Estimates, from a fitted model

# ML-estimated mean atomic volume [Å³ per atom]; ML-estimated room-temperature thermal conductivity [W/(m K)]; ML-estimated Young's modulus [GPa]
Yb2InNi2: 19.95 25.8 90
Bi$_{7}$Fe$_{8}$Dy$_{21}$C$_{12}$: 20.0 2.06 120
As2Na2Sr: 25.7 1.66 55
Zn$_{2}$Sr$_{2}$GeSbN$_{3}$: 17.27 2.50 110
Li2Cd3Si3O10: 11.71 3.19 120
TlMnWF$_{7}$ (P2$_{1}$/m, No. 11): 15.79 1.20 39
As4S16Sr3Tb2: 24.2 0.98 45
Pb$_{2}$Sr: 33.1 12.7 41